| formula | symmetry | theory | magnetic polarization J [T] |
|---|---|---|---|
| CuMg12Zn3Se16 | I-43m | ML-r²SCAN+rVV10 | 0.011 |